These calculated values have been blurred a little, so none is exact

[approximate HSE06] alpha-quartz SiO2 (P3221), Mg_Si-Mg_Si pair (remark: Mg_Si–Mg_Si(-3) may not be converged; Mg_Si–Mg_Si can rearrange into a lower defect): -2/-3 level relative to the VBM = 4.88 eV
[approximate HSE06] wurtzite AlN, Li_Al-Li_Al complex (remark: Li_Al–Li_Al(-4) may not be converged; Li_Al–Li_Al can rearrange into a lower defect): -3/-4 thermodynamic level (from VBM) = 3.46 eV
[approximate HSE06] Si-I, complex of a Te_Si substitution and interstitial F: ε(+1/0) − E_V = 1.31 eV
[approximate HSE06] alpha-Al2O3, Zr atom occupying an Al site beside substitutional Zn on the Al sublattice: 0/-1 ionization level above the VBM = 6.43 eV